compound  symmetry  case  functional  remark  result
Re(0001) on Sr2TiO4(001) (K2NiF4 structure)  -  -  ML-r²SCAN+rVV10 with HSE06 band edges  -  electron barrier 0.31 eV
cubic AuZn(110) on rhombohedral KNdS2(10-14)  -  -  ML-r²SCAN+rVV10 with HSE06 band edges  this method failed a lab check; 4f levels left out  electron barrier 0.93 eV
Bi in the Rh matrix (T = 600 K)  -  -  ML-DFT-r2SCAN  -  free energy of segregation to grain boundaries -0.94 eV
hexagonal Cu6ON5  P-62m  -  ML-DFT-r2SCAN  -  predicted band gap 0.00 eV
monoclinic V2NiAg2TeO10  Cc  -  ML-r²SCAN+U  -  hole mass 9.0 m_e
amorphous Ge44Ga38Hf18 oxide  -  -  ML-r²SCAN with HSE06's shift  a learned potential made the glass; this method failed a lab check  predicted Tauc gap 4.27 eV
orthorhombic Zn2SiO4  Pnma  neutral vacancy on the O sublattice, O-rich growth conditions  ML-DFT-r2SCAN  -  formation energy 5.23 eV
ZnS1−xSex (x = 0.9375)/Zn0.4375Mg0.5625S0.5625Te0.4375 heterojunction, (001) orientation, at the in-plane lattice constant of Al0.25Ga0.75As  -  -  ML-HSE06 + SOC  this method failed a lab check  electron barrier from the first layer into the second 0.44 eV
Au(111)/Pd2Si(10−11)  -  -  ML-r²SCAN+rVV10  this method failed a lab check  work of separation 2.29 J/m²
amorphous (Ga2O3)0.333(SnO2)0.4(ZrO2)0.267  -  -  ML-r²SCAN+rVV10  a learned potential made the glass  Young's modulus 128 GPa
InSe(0001) (P63/mmc) covered by tetragonal AlInP2(112) [zincblende (110)]  -  -  ML-r²SCAN+rVV10 with HSE06 band edges  -  valence offset (film less substrate) -0.08 eV
tetragonal CaCN2  I-4m2  vacancy on the N sublattice  ML-r²SCAN with HSE06 band edges  further charges may be stable  transition level above valence band (+1/0) 3.76 eV
trigonal InZrSbO6  P321  -  ML-DFT-HSE06  -  predicted band gap 4.55 eV
triclinic In9Te8S4  P1  (101)-oriented surface  ML-DFT-r2SCAN  -  surface energy 0.25 J/m²
hexagonal ScHfC2  P63/mmc  -  ML-DFT-r2SCAN  -  plasma frequency 4.83 eV
tetragonal ScO2  I41/amd  -  ML-r²SCAN+U  -  shear modulus 57 GPa
YZrO2  P4/mmm  -  ML-r²SCAN+rVV10  -  shear modulus 92 GPa
hexagonal Ni  P63/mmc  Ti in dilute solid solution  ML-DFT-r2SCAN  -  heat of solution from its element -1.48 eV
amorphous As46Te9Se21S24  -  -  ML-r²SCAN+rVV10  a learned potential made the glass  density 4.11 g/cm³
MgS0.25Se0.75/AlAs0.3125Sb0.6875 on GaSb(001)  -  -  ML-HSE06 + SOC  this method failed a lab check  hole barrier from the first layer into the second -2.02 eV
monoclinic SrCoRuO5  C2/c  -  ML-r²SCAN+U and HSE06  -  static dielectric constant 34.1
triclinic Ba6La4Gd2O15  P1  -  ML-DFT-HSE06  -  electronic permittivity 3.72
elpasolite Cs2NaGdF6  -  -  ML-DFT-HSE06  -  predicted band gap 8.93 eV
monoclinic Ru2Rh6Pt  C2/m  -  ML-DFT-r2SCAN  -  plasma frequency 6.37 eV
orthorhombic BaTeO3  Pnma  -  ML-DFT-r2SCAN  -  hole mass 2.65 m_e
Sc3Ni7B2  R-3m  -  ML-DFT-r2SCAN  -  predicted band gap 0.00 eV
LaSb3O9  Cmcm  Cl on O's site  ML-r²SCAN with HSE06 band edges  further charges may be stable  transition level above valence band (+1/0) 3.50 eV
trigonal WAs2Te2  P3m1  (01-12)-oriented surface  ML-DFT-r2SCAN  -  ionization potential 4.86 eV
Pb(111) on VSi-ended V3Si(001) (A15 structure)  -  -  ML-r²SCAN+rVV10  this method failed a lab check  work of separation 2.02 J/m²
InxGa1−xAs (x = 0.875)/InxGa1−xSb (x = 0.125) heterojunction, (110) orientation, at the in-plane lattice constant of GaAs  -  -  ML-HSE06 + SOC  this method failed a lab check  electron barrier from the first layer into the second 0.45 eV
YMn2AlZr2N6  Cm  -  ML-DFT-HSE06  -  predicted band gap 2.18 eV
Rb2TiP2  Ibam  -  ML-DFT-r2SCAN  without LO-TO splitting  highest zone-center phonon frequency 419 cm⁻¹